Estimated by a model fitted to DFT

Sb(0001)/Nb(110) junction by surrogate r²SCAN+rVV10 → interfacial work of separation 1.84 J m-2
I4/mmm In(101) on Im-3m Cs(111) by surrogate r²SCAN+rVV10 → interfacial work of separation 0.62 J m-2
SrRuO3(100)/Ca3WO6(010) junction by surrogate r²SCAN+rVV10 (remark: this method failed a lab check: work of separation) → interfacial work of separation 3 J m-2
Cr2AlC(0001)/LaRu2(100) junction by surrogate r²SCAN+rVV10 → interfacial work of separation 4 J m-2
V2C(110)/Nb5Se4(110) junction by surrogate r²SCAN+rVV10 → interfacial work of separation 2.86 J m-2
HoHg(110)/Ba3As2O8(0001) junction by surrogate r²SCAN+rVV10 (remark: this method failed a lab check: work of separation) → interfacial work of separation 1.03 J m-2
BaPd(010)/NbAu2(10-10) junction by surrogate r²SCAN+rVV10 → interfacial work of separation 2.28 J m-2
CuPd(110)–Al-terminated Ti2AlC(0001) interface by surrogate r²SCAN+rVV10 (remark: this method has passed no lab check, and failed one on pairs that react) → interfacial work of separation 4 J m-2
MoSi2(001)/Te2SO7(010) junction by surrogate r²SCAN+rVV10 (remark: this method failed a lab check: work of separation) → interfacial work of separation 1.01 J m-2
TaAs2(20-1)/ZnV2O6(001) junction by surrogate r²SCAN+rVV10 (remark: this method failed a lab check: work of separation) → interfacial work of separation 0.72 J m-2
Mo3Ga(110)/ScAlO3(100) junction by surrogate r²SCAN+rVV10 (remark: this method failed a lab check: work of separation) → interfacial work of separation 2.3 J m-2
Al3Sc(111)–IrSi(011) interface by surrogate r²SCAN+rVV10 (remark: this method has passed no lab check, and failed one on pairs that react) → interfacial work of separation 3.06 J m-2
Sr3SiO5(101)/wurtzite CuI(10-10) junction by surrogate r²SCAN+rVV10 → interfacial work of separation 0.75 J m-2
YGe3(001)/BaAg5(10-10) junction by surrogate r²SCAN+rVV10 → interfacial work of separation 1.56 J m-2
P4/nmm ZrSiS(001) on Cmc21 Y3GaO6(110) by surrogate r²SCAN+rVV10 (remark: this method failed a lab check: work of separation) → interfacial work of separation 0.68 J m-2
Ti2AlC(0001)/WSi2(101) junction by surrogate r²SCAN+rVV10 → interfacial work of separation 4.36 J m-2